ML estimates for possibly hypothetical materials

[ML-r2SCAN+rVV10 with HSE06 band edges] 1L α-In2Se3 (octahedral In down) contacted by Mg(0001) (remark: this method failed a lab check): electron barrier = -0.30 eV
[an ML model of a dielectric-dependent hybrid + SOC] BaZrxGe1−xO3 (x = 0.25)/KTaO3 heterojunction on a (001) KTaO3 substrate (remark: this method failed a lab check): electron barrier from the first layer into the second = -0.22 eV
[ML-r2SCAN+rVV10] Pbam Ru5Si3(100) on P63/mmc Hf(0001) (remark: this method failed a lab check): work of separation = 5.29 J/m²
[ML-r2SCAN+rVV10] amorphous 76.9La2O3–8.3Y2O3–14.8ZrO2 (mol%) (remark: a learned potential made the glass): formation energy = -3.69 eV/atom
[ML-DFT-PBEsol] Cr2Tc4Ni10P5 [P-6m2], (10-12) surface: work function = 4.69 eV
[ML-r2SCAN+rVV10] AlInP2(100) [zincblende (110)] on top of BaS(100), fit 2 (remark: this method failed a lab check): work of separation = 0.48 J/m²
[ML-DFT-r2SCAN] La3Ba gate electrode on a-HfO2, interfacial oxygen 4.5 nm⁻² (remark: a learned potential made the glass; this method failed a lab check): effective work function = 3.26 eV
[ML-DFT-HSE06] Cs6Ge3Te4Se2S3 [C2/m, No. 12]: electronic permittivity = 4.14
[ML-DFT-r2SCAN] Ga3TlO6(010) surface [Pna2_1, No. 33]: surface energy = 1.17 J/m²
[ML-DFT-r2SCAN] rhenium [P6_3/mmc, No. 194], titanium dissolved at low concentration: heat of solution from its element = -0.52 eV
[ML-r2SCAN+rVV10] Se5Bi8(20-1) surface [C2/m, No. 12]: surface energy = 0.30 J/m²
[ML-r2SCAN+U] CuMgF4 [I-42m, No. 121]: hole mass = 15.6 m_e
[ML-r2SCAN with HSE06 band edges] MgS [F-43m], Cl on S's site (remark: further charges may be stable): transition level above valence band (+1/0) = 4.25 eV
[ML-DFT-r2SCAN] rubidium hexahydroxostannate [R-3, No. 148] (remark: without LO-TO splitting): highest zone-center phonon frequency = 3632 cm⁻¹
[ML-r2SCAN with hybrid band edges] a-Al0.9Sn0.1O1.55 on 1L WS2 (remark: a learned potential made the glass; this method failed a lab check): electron barrier = 0.87 eV
[ML-r2SCAN+rVV10] C6H5N3O [P21/c]: hole mass = 5.6 m_e